Formula & Symmetry & Method & Result \\
\hline
monoclinic Sc6Ge2SiSe3 & No. 12 & ML-r²SCAN & unscreened Drude plasma frequency ħω_p 2.51 eV \\
monoclinic ScRbGeS3 & No. 11 & ML-r2SCAN+rVV10 shifted to the HSE06 gap & direct optical absorption coefficient α at λ = 589 nm 3.6 per μm \\
Y3GeTe2 & C2/m & ML-r²SCAN & stiffness coefficient c13 44 GPa \\
film of tetragonal ZrO2(100) on orthorhombic PdP2O6(210) & - & ML-r2SCAN+rVV10 & interface dipole Δ -2.42 eV \\